Machine-learning estimates:

At the ML-r2SCAN+rVV10 level, melt-quenched amorphous W29Ge17Si16S38 (at.%) (remark: a learned potential made the glass) shows a density of 6.9 g/cm³.
At the ML-r2SCAN+rVV10 level, amorphous Se78Al15Ge7 oxide (remark: a learned potential made the glass) shows a density of 4.0 g/cm³.
At the ML-r2SCAN+rVV10 level, melt-quenched amorphous (ZrO2)0.851(Ta2O5)0.149 (remark: a learned potential made the glass) shows a density of 6.3 g/cm³.
According to ML-r2SCAN+rVV10, melt-quenched amorphous Nb34Si40S26 (at.%) (remark: a learned potential made the glass) has a density of 4.9 g/cm³.
According to ML-r2SCAN+rVV10, melt-quenched amorphous Si0.46Mg0.33B0.21O1.428N0.091 (remark: a learned potential made the glass) has a density of 2.5 g/cm³.
At the ML-r2SCAN+rVV10 level, melt-quenched amorphous (Al2O3)0.37(ZnO)0.63 (remark: a learned potential made the glass) shows a density of 4.1 g/cm³.
At the ML-r2SCAN+rVV10 level, melt-quenched amorphous Ga2O3–ZnO–In2O3 (50 mol% Ga2O3, 33.3 mol% ZnO, 16.7 mol% In2O3) (remark: a learned potential made the glass) shows a density of 5.7 g/cm³.
At the ML-r2SCAN+rVV10 level, melt-quenched amorphous Ag49S51 (at.%) (remark: a learned potential made the glass) shows a density of 5.9 g/cm³.
At the ML-r2SCAN+rVV10 level, melt-quenched amorphous Al18Te19S63 (at.%) (remark: a learned potential made the glass) shows a density of 3.2 g/cm³.
At the ML-r2SCAN meta-GGA level, amorphous Zr51Ti33B11Ir5 (remark: a learned potential made the glass) shows a density of 6.4 g/cm³.
At the ML-r2SCAN+rVV10 level, melt-quenched amorphous (ZnO)0.582(MgO)0.398(La2O3)0.02 (remark: a learned potential made the glass) shows a density of 4.6 g/cm³.
According to ML-r2SCAN+rVV10, melt-quenched amorphous (BaO)0.582(HfO2)0.36(Y2O3)0.058 (remark: a learned potential made the glass) has a density of 6.4 g/cm³.
At the ML-r2SCAN+rVV10 level, amorphous Ge60Ga27Co13 oxide (remark: a learned potential made the glass) shows a density of 4.3 g/cm³.
According to ML-r2SCAN+rVV10, amorphous Sn44As18Se38 (remark: a learned potential made the glass) has a density of 5.5 g/cm³.
At the ML-r2SCAN+rVV10 level, melt-quenched amorphous (P2O5)0.53(B2O3)0.47 (remark: a learned potential made the glass) shows a density of 2.3 g/cm³.
According to ML-r2SCAN+rVV10, melt-quenched amorphous (SnO2)0.591(ZnO)0.333(Nb2O5)0.075 (remark: a learned potential made the glass) has a density of 6.1 g/cm³.